ML estimates for known or invented materials (not calculations):

According to ML-r2SCAN, quasi-harmonic to first order, cubic CoF₆KNaTl (No. 216) has a r2SCAN-calculated average linear thermal expansivity at T = 300 K of 34.0 ×10⁻⁶ K⁻¹. According to ML-r2SCAN, quasi-harmonic to first order, triclinic C₁₂H₂₅NO₁₃ (No. 1) has a r2SCAN-calculated average linear thermal expansivity at T = 300 K of 20.2 ×10⁻⁶ K⁻¹. According to ML-r2SCAN meta-GGA, orthorhombic GeS₃Sn₂ (No. 36) has an average linear thermal expansion coefficient at 300 K of 14.6 ×10⁻⁶ K⁻¹. At the ML-r2SCAN, quasi-harmonic to first order level, Sc2PtCu3Si4 (P-4m2) shows a r2SCAN-calculated average linear thermal expansivity at T = 300 K of 12.2 ×10⁻⁶ K⁻¹. According to ML-r2SCAN meta-GGA, HfSnO4 (I41/a) has an average linear thermal expansion coefficient at 300 K of 6.8 ×10⁻⁶ K⁻¹. According to ML-r2SCAN, quasi-harmonic to first order, Fe9Ru8Au9 (I4/m) has a r2SCAN-calculated average linear thermal expansivity at T = 300 K of 11.3 ×10⁻⁶ K⁻¹. At the ML-r2SCAN, quasi-harmonic to first order level, cubic HfN₃Sc₃ (No. 221) shows a r2SCAN-calculated average linear thermal expansivity at T = 300 K of 6.9 ×10⁻⁶ K⁻¹. At the ML-r2SCAN, quasi-harmonic to first order level, monoclinic B₇BaPTh₇W₄ (No. 12) shows a r2SCAN-calculated average linear thermal expansivity at T = 300 K of 7.3 ×10⁻⁶ K⁻¹. At the ML-r2SCAN meta-GGA level, BaSnGe (P63/mmc) shows an average linear thermal expansion coefficient at 300 K of 14.4 ×10⁻⁶ K⁻¹. According to ML-r2SCAN, quasi-harmonic to first order, Nd3Mn2InSi3Ni3N4 (Cm) has a r2SCAN-calculated average linear thermal expansivity at T = 300 K of 9.7 ×10⁻⁶ K⁻¹. According to ML-r2SCAN meta-GGA, monoclinic O₇Si₂SrZr (No. 14) has an average linear thermal expansion coefficient at 300 K of 5.1 ×10⁻⁶ K⁻¹. According to ML-r2SCAN meta-GGA, orthorhombic HfNiO₃ (No. 62) has an average linear thermal expansion coefficient at 300 K of 7.7 ×10⁻⁶ K⁻¹. At the ML-r2SCAN, quasi-harmonic to first order level, monoclinic Ir₄MnW₃ (No. 10) shows a r2SCAN-calculated average linear thermal expansivity at T = 300 K of 6.7 ×10⁻⁶ K⁻¹. At the ML-r2SCAN meta-GGA level, orthorhombic AgInSr₃ (No. 63) shows an average linear thermal expansion coefficient at 300 K of 20.2 ×10⁻⁶ K⁻¹. According to ML-r2SCAN+rVV10, W3MoSe8 (Pc) has an average linear thermal expansion coefficient at 300 K of 7.6 ×10⁻⁶ K⁻¹. At the ML-r2SCAN, quasi-harmonic to first order level, orthorhombic Cu₂H (No. 58) shows a r2SCAN-calculated average linear thermal expansivity at T = 300 K of 18.1 ×10⁻⁶ K⁻¹.